Estimates for ideal, clean interfaces

ML-r2SCAN+rVV10 predicts that the cubic ScRh3(100)/cubic V(110) interface has an interface separation energy of 6 J/m^2.

ML-r2SCAN+rVV10 gives P63mc CdSe(0001)A on Immm CsS(010) an interface separation energy of 0.4 J/m^2.

ML-r2SCAN+rVV10 predicts that the cubic YZn(100)/monoclinic Nb2O5(111) interface (remark: this method failed a lab check: work of separation) has an interface separation energy of 3.4 J/m^2.

ML-r2SCAN+rVV10 predicts that the orthorhombic Pd7Se4(010)/hexagonal Dy(10-10) interface has an interface separation energy of 3.8 J/m^2.

ML-r2SCAN+rVV10 predicts that the orthorhombic ScGe2(010)/tetragonal HfSiO4(101) interface (remark: this method failed a lab check: work of separation) has an interface separation energy of 1.5 J/m^2.

ML-r2SCAN+rVV10 predicts that the cubic Pt(100)/trigonal SnSe2(0001) interface (remark: this method failed a lab check: work of separation) has an interface separation energy of 2 J/m^2.

ML-r2SCAN+rVV10 predicts that P21/m TiS3(001) on Fm-3m BaF2(110) has an interface separation energy of 0.3 J/m^2.

ML-r2SCAN+rVV10 predicts that the cubic Ti3InN(100)/tetragonal W2B(101) interface has an interface separation energy of 4.3 J/m^2.

ML-r2SCAN+rVV10 gives Fm-3m ThGe(100) on Pm-3m PrB6(111) an interface separation energy of 1.6 J/m^2.

ML-r2SCAN+rVV10 gives the cubic MgPd(110)/hexagonal Mo2GaC(10-10) interface an interface separation energy of 1.9 J/m^2.

ML-r2SCAN+rVV10 predicts that the orthorhombic PtSi(101)/cubic ZrB12(110) interface has an interface separation energy of 3.1 J/m^2.

ML-r2SCAN+rVV10 gives the rhombohedral MgTiO3(01-12)/orthorhombic TlAgTe(100) interface an interface separation energy of 0.5 J/m^2.

ML-r2SCAN+rVV10 gives the cubic Cu(110)/orthorhombic HfSi2(021) interface an interface separation energy of 3 J/m^2.

ML-r2SCAN+rVV10 predicts that the cubic InP(110)/cubic Rb2O(110) interface has an interface separation energy of 1 J/m^2.

ML-r2SCAN+rVV10 predicts that the tetragonal Mo3B2(201)/monoclinic BaBiO3(010) interface (remark: this method failed a lab check: work of separation) has an interface separation energy of 3.1 J/m^2.

ML-r2SCAN+rVV10 predicts that the hexagonal BeO(11-20)/trigonal BaMg2Bi2(0001) interface has an interface separation energy of 0.5 J/m^2.